Learned estimates of DFT results.

Q: What does ML-r²SCAN+rVV10 give for Cs2SbTe4Cl7 (P21/c, no. 14)?
A: The hole mass is 2.08 m₀.

Task: estimate the ML-HSE06 with spin-orbit coupling where it matters, averaged at 300 K result for EuSrI4 (P2/m, no. 10).
Answer: direction-averaged hole mass from HSE06 28.7 m₀

Task: estimate the ML-r²SCAN result for Be3(PO4)2·2H2O (C2/c, no. 15).
Answer: hole mass 8.2 m₀

Q: What does ML-r²SCAN+U+rVV10 give for C2H10MoN2O10Se2 (C2/c, no. 15)?
A: The hole mass is 9.4 m₀.

Task: estimate the ML-r²SCAN result for AlAgNa2As2 (Ibam, no. 72).
Answer: hole mass 0.47 m₀

Q: What does ML-r²SCAN give for Sr3CaAc8Pt4O24 (Cm)?
A: The hole mass is 4.1 m₀.

Q: What does ML-r²SCAN+rVV10 give for C8H7SrO2 (P21)?
A: The hole mass is 7.1 m₀.

Task: estimate the ML-r²SCAN result for RaLa2H8 (Immm).
Answer: hole mass 0.66 m₀

Task: estimate the ML-r²SCAN+U result for Mo2Hg2NaO10H3 (C2/m, no. 12).
Answer: hole mass 2.88 m₀

Task: estimate the ML-r²SCAN+rVV10 result for ordered Cs1.5Rb0.5Te (P-4m2, no. 115).
Answer: hole mass 3.08 m₀

Q: What does ML-r²SCAN give for Al2ZnGeN4 (I-4, no. 82)?
A: The hole mass is 1.39 m₀.

Q: What does ML-r²SCAN+U give for Cr3AsP4O16 (Pm, no. 6)?
A: The hole mass is 5.8 m₀.

Q: What does ML-r²SCAN+rVV10 give for AlInCuNaTe4 (I-4, no. 82)?
A: The hole mass is 0.79 m₀.

Task: estimate the ML-r²SCAN+rVV10 result for H11C5Se3N10 (C2, no. 5).
Answer: hole mass 8.0 m₀

Task: estimate the ML-r²SCAN+rVV10 result for ScAgCs2Cl6 (Fm-3m, no. 225).
Answer: hole mass 1.29 m₀

Task: estimate the ML-r²SCAN+rVV10 result for NiTaCs2Se4 (C2/c, no. 15).
Answer: hole mass 11.2 m₀

Task: estimate the ML-r²SCAN result for GaScHSe2 (P-6m2, no. 187).
Answer: hole mass 0.62 m₀

Task: estimate the ML-r²SCAN+rVV10 result for BrF3 (Pnma, no. 62).
Answer: hole mass 3.4 m₀

Q: What does ML-r²SCAN+rVV10 give for Al2GeSiTe6 (P-1, no. 2)?
A: The hole mass is 0.87 m₀.

Task: estimate the ML-r²SCAN+U result for TiBO4 (Cm).
Answer: hole mass 3.5 m₀

Task: estimate the ML-r²SCAN+rVV10 result for Rb2Te3 (Cmc21).
Answer: hole mass 1.43 m₀

Task: estimate the ML-r²SCAN+rVV10 result for PbBa4Se5 (I4, no. 79).
Answer: hole mass 1.40 m₀

Q: What does ML-r²SCAN give for Ag2NiVB2S7 (P-42m, no. 111)?
A: The hole mass is 2.22 m₀.

Q: What does ML-r²SCAN+rVV10 give for Ca4Sr2As3N (P21/c, no. 14)?
A: The hole mass is 1.13 m₀.

Task: estimate the ML-r²SCAN result for SnRb3H6O6F6 (P-1, no. 2).
Answer: hole mass 40 m₀

Q: What does ML-r²SCAN+rVV10 give for C44H30Ge4 (P-1, no. 2)?
A: The hole mass is 5.1 m₀.

Task: estimate the ML-r²SCAN result for Sn2CaBaTe2O12 (P21, no. 4).
Answer: hole mass 6.8 m₀

Q: What does ML-r²SCAN+rVV10 give for Ga6LuGe2Te13 (P1, no. 1)?
A: The hole mass is 2.26 m₀.

Q: What does ML-r²SCAN give for AlGa15Ca8O32 (Pm, no. 6)?
A: The hole mass is 6.7 m₀.

Task: estimate the ML-r²SCAN result for Cu3PbSeO7 (Pnma, no. 62).
Answer: hole mass 5.3 m₀

Task: estimate the ML-r²SCAN+rVV10 result for CdBaTe2 (I4/mcm, no. 140).
Answer: hole mass 0.61 m₀

Task: estimate the ML-r²SCAN+rVV10 result for Ti4Li3Rb4CsCl24 (I-4, no. 82).
Answer: hole mass 7.6 m₀